Q: What does ML-DFT-HSE06 give for C3H12GaCl (P21/m)?
A: The predicted band gap is 7.10 eV.